None of the values below was calculated or measured; each is a machine-learned estimate of what the named method would yield. Some random noise has been added.

Density functional theory with ML-predicted HSE06 puts the binding energy (positive if bound) for neutral defects for the complex formed by a hydrogen substitutional on oxygen and an interstitial boron atom in HfZrO₄ (HZO) (Pc, compositionally ordered alloy) at 1.3 eV.
[ML-predicted HSE06] The binding energy for neutral defects (> 0 is attractive) for lanthanum-site molybdenum complexed with lanthanum-site sodium in A-lanthanum oxide is 1.1 eV.
ML-predicted HSE06 puts the pair binding energy (isolated defects minus complex) for neutral pair from neutral constituents for the ruthenium–hydrogen complex (Ru_Zn–H_i) in TeZn (F-43m) at 2.2 eV.
Turning to a defect pair of an O vacancy and the C interstitial in rhombohedral AlLaO3, the ML-predicted HSE06 binding energy (positive if they attract) (between neutral defects) amounts to 6.03 eV.
ML-predicted HSE06 | a nearest-neighbor Ni_Si–Mnᵢ pair in 3C-CSi (F4̄3m) | binding energy (positive if they attract) (between neutral defects) | about 3.8 eV
What does ML-predicted HSE06 give for the binding energy (positive if they attract) (between neutral defects) of Y on Sc's site next to interstitial Hf in cubic Sc2O3 (Ia-3)? 0.7 eV.
Here the pairing energy (isolated defects minus complex) for neutral pair from neutral constituents for Re on Al's site next to interstitial Zr in wurtzite AlN (P63mc) is given by ML-predicted HSE06 as 2.13 eV.
Entry for the O$_{\mathrm{F}}$-Hf$_{\mathrm{i}}$ complex in fluorite calcium fluoride: ML-predicted HSE06 complex binding energy (neutral pair from neutral constituents, positive if bound) = about 7.79 eV.
For a Crᵢ-Ruᵢ pair in rutile stannic oxide, ML-predicted HSE06 gives the binding energy (positive if they attract) (between neutral defects) as 0.55 eV.
[ML-predicted HSE06] The complex binding energy for neutral pair from neutral constituents (positive if bound) for a vacancy on the Sc sublattice next to Li at an interstitial site in cubic Sc2O3 is 6.2 eV.
Property: Eb (isolated defects minus complex) for neutral pair from neutral constituents; system: O on S's site next to Sb on W's site in 2H-WS2 (P63/mmc); ML-predicted HSE06 value: 0.3 eV.
Density functional theory with ML-predicted HSE06 puts the binding energy (positive if they attract) (between neutral defects) for La on W's site next to Te on Se's site in 2H-WSe2 (P63/mmc) at 0.3 eV.
The value we adopt for the ML-predicted HSE06 binding energy (positive if they attract) (between neutral defects) of the Vac_Al–Mn_Al complex in aluminium nitride (AlN) is about 1.86 eV.
Note that the ML-predicted HSE06 E_bind (positive = bound) for neutral pair from neutral constituents for a pair made of a Mo dopant on a Be site and a Pd interstitial (Mo_Be–Pd_i) in wurtzite BeO is about 1.7 eV.
For palladium at the cerium position next to an interstitial vanadium atom in fluorite CeO2, the ML-predicted HSE06 pair binding energy (energy released on pairing) for neutral pair from neutral constituents is 4.2 eV.
ML-predicted HSE06 puts the pairing energy (positive = bound) for neutral defects for Re_Sc–Cr_i in cubic scandium sesquioxide (No. 206) at 1.6 eV.
For the O interstitial adjacent to the C interstitial (O_{i}–C_{i}) in c-boron nitride, we find the ML-predicted HSE06 binding energy Eb (neutral defects, energy released on pairing) to be 3.57 eV.
With exchange and correlation described by ML-predicted HSE06, the binding energy of the complex for neutral defects (positive means attraction) for a vacancy of Ga next to Na on Ga's site in zinc-blende GaSb (F-43m) is 0.9 eV.
